We used a machine-learned model to estimate what the named method would give for every value below; these are not calculations or measurements. Some random noise has been added.

Estimated DFT-HSE06 | a vacancy with two As and one Ge on neighbouring lattice sites in diamond cubic Si (Fd-3m) | vacancy-dopant cluster binding energy (amount by which the neutral cluster lies below all its isolated neutral parts) | about 4.09 eV
This section concerns an Ag_Si-Li_i pair in diamond cubic Si, whose binding energy (positive if they attract) (between neutral defects) in estimated DFT-HSE06 is 1.1 eV.
Question: For the vacancy-dopant cluster Sb4V in diamond cubic Si (Fd-3m, no. 227) (remark: all defects neutral), what is the total binding energy in estimated DFT-HSE06? Answer: 6.0 eV.
For one palladium atom in an interstitial position added to a vacancy whose nearest neighbours include one Te in germanium (remark: all defects neutral), we find the estimated DFT-HSE06 binding energy of the added interstitial to be 3.1 eV.
Estimated DFT-HSE06 puts the pairing energy for neutral defects (energy released on pairing) for B on Ge's site next to interstitial Co in zinc-blende SiGe (F-43m, an ordered alloy) at 1.1 eV.
The estimated DFT-HSE06 pairing energy (positive means attraction) for neutral pair from neutral constituents for Au on Si's site next to Zn on Ge's site in zinc-blende SiGe (F-43m, an ordered alloy) is 0.9 eV.
In the case of Pt on Si's site next to interstitial Co in zinc-blende SiGe (F-43m, an ordered alloy), the pair binding energy (energy released on pairing) for neutral pair from neutral constituents from estimated DFT-HSE06 is about 1.3 eV.
With estimated DFT-HSE06, the association energy (neutral pair from neutral constituents, positive if bound) for a Pt interstitial defect paired with a W interstitial defect in Ge (germanium) is about 0.9 eV.
The estimated DFT-HSE06 number for the binding energy Eb (positive if bound) for neutral pair from neutral constituents of a S interstitial defect complexed with a substitutional In dopant in Si (silicon) is 0.4 eV.
For reference, the estimated DFT-HSE06 complex binding energy for neutral defects (positive if bound) for substitutional lithium next to substitutional bromine in Si-I is 3.4 eV.
The estimated DFT-HSE06 value of the E<sub>b</sub> (isolated defects minus complex) for neutral pair from neutral constituents for a defect pair of a Sc substitutional and Ni in an interstitial position in diamond cubic silicon is about 1.9 eV.
System: an Au–Na defect pair (Au_Si–Na_Si) in zinc-blende SiGe (ordered alloy phase); functional: estimated DFT-HSE06; pair binding energy (> 0 is attractive) for neutral pair from neutral constituents: about 0.5 eV.
